At the ML model of the study of a defect (r2SCAN, against HSE06's band edges) level, Bi at an interstitial site (Bi_{i}) in ordered ZnSe0.25Te0.75 [R3m] (remark: further charges may be stable) shows a defect formation energy at mid-gap under the most favorable growth conditions of 2.76 eV. At the ML model of the study of a defect (r2SCAN+rVV10, against HSE06's band edges) level, N at an interstitial site (N_{i}) in mercury selenide [P3221] (remark: further charges may be stable) shows a defect formation energy at mid-gap under the most favorable growth conditions of 4.11 eV. According to ML-r2SCAN with HSE06 band edges, a Gd atom occupying an In lattice site (GdIn) in In6WO12 [R-3] (at the chemical potential limit most favorable to the defect) (remark: further charges may be stable) has an energy of defect formation with the Fermi level at the gap centre of 0.15 eV. At the ML-r2SCAN with HSE06 band edges level, a Ni atom occupying a Cu lattice site (NiCu) in Y3CuGeSe7 [P63] (at the chemical potential limit most favorable to the defect) (remark: further charges may be stable) shows an energy of defect formation with the Fermi level at the gap centre of 0.73 eV. According to ML-r2SCAN with HSE06 band edges, Ni on Al's site in Ag2Al2TeS3 [C2] (in the growth that favours it most) (remark: further charges may be stable) has an energy of defect formation with the Fermi level at the gap centre of 1.03 eV. According to ML-r2SCAN with HSE06 band edges, Mg on Li's site in Li2CN2 [I4/mmm] (in the growth that favours it most) (remark: further charges may be stable) has an energy of defect formation with the Fermi level at the gap centre of 0.68 eV. At the ML-r2SCAN+rVV10 with HSE06 band edges level, terbium replacing lead in PbSeS [P3m1] (growth conditions giving the lowest defect formation energy) (remark: further charges may be stable) shows an energy of defect formation with the Fermi level at the gap centre of 0.45 eV. According to ML-r2SCAN with HSE06 band edges, H at an interstitial site (H_{i}) in scandium oxide [Ia-3] (at the chemical potential limit most favorable to the defect) (remark: further charges may be stable) has an energy of defect formation with the Fermi level at the gap centre of 1.04 eV. At the ML model of the study of a defect (r2SCAN, against HSE06's band edges) level, Na at an interstitial site (Na_{i}) in LiB6C [Cmce] (remark: further charges may be stable) shows a defect formation energy at mid-gap under the most favorable growth conditions of 3.36 eV. According to ML-r2SCAN+rVV10 with HSE06 band edges, a S atom occupying a Cl lattice site (SCl) in actinium chloride [P63/m] (at the chemical potential limit most favorable to the defect) (remark: further charges may be stable) has an energy of defect formation with the Fermi level at the gap centre of 0.78 eV. According to ML-r2SCAN with HSE06 band edges, a Ca atom occupying a Hg lattice site (CaHg) in Na2HgO2 [I4/mmm] (at the chemical potential limit most favorable to the defect) (remark: further charges may be stable) has an energy of defect formation with the Fermi level at the gap centre of 1.68 eV. At the ML-r2SCAN+rVV10 with HSE06 band edges level, a Mo atom occupying a Mg lattice site (MoMg) in ordered Mg0.25Hg0.25Cd0.5S [I-42m] (at the chemical potential limit most favorable to the defect) (remark: further charges may be stable) shows an energy of defect formation with the Fermi level at the gap centre of 1.35 eV. According to ML-r2SCAN with HSE06 band edges, a Ga antisite on the Sr site (GaSr) in SrGa2Si2Te8 [C2/c] (at the chemical potential limit most favorable to the defect) (remark: further charges may be stable) has an energy of defect formation with the Fermi level at the gap centre of 1.25 eV. According to ML-r2SCAN+rVV10 with HSE06 band edges, S vacancy in Bi2CdS4 [Fd-3m] (in the growth that favours it most) (remark: further charges may be stable) has an energy of defect formation with the Fermi level at the gap centre of 0.52 eV. According to ML-r2SCAN with HSE06 band edges, a vacant Zn site (VZn) in Zn5In2S8 [I-4m2] (at the chemical potential limit most favorable to the defect) (remark: further charges may be stable) has an energy of defect formation with the Fermi level at the gap centre of 1.54 eV. At the ML model of the study of a defect (r2SCAN+rVV10, against HSE06's band edges) level, a Gd atom occupying a Mg lattice site (GdMg) in ordered Cs2Mg1.5Cd1.5Te4 [I222] (remark: further charges may be stable) shows a defect formation energy at mid-gap under the most favorable growth conditions of 0.68 eV. According to ML-r2SCAN with HSE06 band edges, N on S's site in NaVS2Br2 [P21] (in the growth that favours it most) (remark: further charges may be stable) has an energy of defect formation with the Fermi level at the gap centre of 2.65 eV. According to ML-r2SCAN with HSE06 band edges, a Br atom occupying an O lattice site (Br_{O}) in zinc metavanadate [Pbcn] (at the chemical potential limit most favorable to the defect) (remark: further charges may be stable) has an energy of defect formation with the Fermi level at the gap centre of 1.92 eV. According to ML-r2SCAN+rVV10 with HSE06 band edges, a vacant Tm site (VTm) in Na3Tm2TlS6 [C2/m] (at the chemical potential limit most favorable to the defect) (remark: further charges may be stable) has an energy of defect formation with the Fermi level at the gap centre of 2.37 eV. At the ML-r2SCAN+rVV10 with HSE06 band edges level, Sn on Sb's site in Na2AuSb [Cmcm] (in the growth that favours it most) (remark: further charges may be stable) shows an energy of defect formation with the Fermi level at the gap centre of 0.61 eV. According to ML-r2SCAN with HSE06 band edges, a Mg atom occupying an Y lattice site (MgY) in yttrium disilicate [P21/c] (at the chemical potential limit most favorable to the defect) (remark: further charges may be stable) has an energy of defect formation with the Fermi level at the gap centre of 0.13 eV. According to ML-r2SCAN+rVV10 with HSE06 band edges, a F atom occupying a Se lattice site (FSe) in Ba2BiInSe5 [Cmc21] (at the chemical potential limit most favorable to the defect) (remark: further charges may be stable) has an energy of defect formation with the Fermi level at the gap centre of 0.90 eV. At the ML-r2SCAN with HSE06 band edges level, Pd at an interstitial site (Pd_{i}) in MgAl2C2 [P-3m1] (at the chemical potential limit most favorable to the defect) (remark: further charges may be stable) shows an energy of defect formation with the Fermi level at the gap centre of 5.47 eV. At the ML-r2SCAN with HSE06 band edges level, a N atom occupying a Se lattice site (NSe) in AuGa3As2Se2 [P21/m] (at the chemical potential limit most favorable to the defect) (remark: further charges may be stable) shows an energy of defect formation with the Fermi level at the gap centre of 2.52 eV.